amorphous germanium-silicon-selenium-sulfur (8 at.% Ge, 61 at.% Si, 18 at.% Se and 13 at.% S) by ML-HSE06 hybrid DFT (remark: a learned potential made the glass) → predicted gap without tail states 2.07 eV
amorphous gallium-germanium-sulfur (28 at.% Ga, 34 at.% Ge and 38 at.% S) by ML-r2SCAN+D3 (remark: a learned potential made the glass) → predicted gap without tail states 1.65 eV
amorphous Sr59Si31Al10 oxide by ML-HSE06 hybrid DFT (remark: a learned potential made the glass) → predicted gap with tail states 4.94 eV
amorphous Si18Ge5Se63S14 by ML-r2SCAN+D3 (remark: a learned potential made the glass) → predicted gap without tail states 2.02 eV
amorphous Si70Al19Y11 oxide by ML-r2SCAN meta-GGA (remark: a learned potential made the glass) → predicted gap with tail states 4.76 eV
amorphous As23Ge19Te54Se4 by ML-r2SCAN+D3 (remark: a learned potential made the glass) → predicted gap without tail states 1.03 eV
a-Si32.9Mg5.8O40.4N20.8 by ML-HSE06 hybrid DFT (remark: a learned potential made the glass) → predicted gap with tail states 4.51 eV
amorphous gallium-germanium-antimony-selenium (8 at.% Ga, 42 at.% Ge, 14 at.% Sb and 36 at.% Se) by ML-HSE06 hybrid DFT (remark: a learned potential made the glass) → predicted gap without tail states 1.57 eV
a-GeAs by ML-HSE06 hybrid DFT (remark: a learned potential made the glass) → predicted gap without tail states 1.59 eV
a-La-Al-Si-O (cation ratio La:Al:Si = 44:37:19) by ML-HSE06 hybrid DFT (remark: a learned potential made the glass) → predicted gap with tail states 5.40 eV
amorphous Mg78As22 oxide by ML-HSE06 hybrid DFT (remark: a learned potential made the glass) → predicted gap with tail states 4.46 eV
amorphous germanium-arsenic-tellurium-selenium (15 at.% Ge, 36 at.% As, 41 at.% Te and 8 at.% Se) by ML-HSE06 hybrid DFT (remark: a learned potential made the glass) → predicted gap without tail states 1.47 eV
amorphous tellurium-selenium (79 at.% Te and 21 at.% Se) by ML-r2SCAN+D3 (remark: a learned potential made the glass) → predicted gap without tail states 0.87 eV
a-Mg-Al-Si-Y-O (cation ratio Mg:Al:Si:Y = 66:16:11:7) by ML-HSE06 hybrid DFT (remark: a learned potential made the glass) → predicted gap with tail states 4.78 eV
amorphous Ta/Y-doped SiO2 (12 cation % Ta and 5 cation % Y) by ML-r2SCAN meta-GGA (remark: a learned potential made the glass) → predicted gap with tail states 4.33 eV
amorphous arsenic-antimony-tellurium (14 at.% As, 25 at.% Sb and 61 at.% Te) by ML-r2SCAN+D3 (remark: a learned potential made the glass) → predicted gap without tail states 0.93 eV
gallium-germanium-arsenic amorphous alloy (80 at.% Ga, 7 at.% Ge and 13 at.% As) by ML-r2SCAN+D3 (remark: a learned potential made the glass) → predicted gap without tail states 1.67 eV
amorphous Si74Sc26 oxynitride with 39% N by ML-HSE06 hybrid DFT (remark: a learned potential made the glass) → predicted gap with tail states 4.18 eV
a-Ta25.5Si6.4O51.1N17 by ML-r2SCAN meta-GGA (remark: a learned potential made the glass) → predicted gap with tail states 2.63 eV
amorphous germanium-antimony-selenium (17 at.% Ge, 20 at.% Sb and 63 at.% Se) by ML-HSE06 hybrid DFT (remark: a learned potential made the glass) → predicted gap without tail states 2.21 eV
a-Si22.6Y11.7Sc4.7O43.3N17.7 by ML-r2SCAN meta-GGA (remark: a learned potential made the glass) → predicted gap with tail states 3.49 eV
a-Si32.3Al6.2O36.9N24.6 by ML-HSE06 hybrid DFT (remark: a learned potential made the glass) → predicted gap with tail states 4.67 eV
amorphous Si57Ti27Al16 oxide by ML-HSE06 hybrid DFT (remark: a learned potential made the glass) → predicted gap with tail states 4.52 eV
amorphous Ge50As3Se42S5 by ML-HSE06 hybrid DFT (remark: a learned potential made the glass) → predicted gap without tail states 1.79 eV